Properties predicted by machine learning for possibly hypothetical materials (not simulated directly).

At the ML-r²SCAN+rVV10 with HSE06 band edges level, Yb on Cd's site in CdInSbTe (R3m) (remark: further charges may be stable) shows a trap level Et − Ev (+1/0) of 0.16 eV.
At the ML-r²SCAN with HSE06's shift level, amorphous Si95Pd5 oxynitride with 50% N (remark: a learned potential made the glass; this method failed a lab check) shows a predicted E_Tauc of 4.06 eV.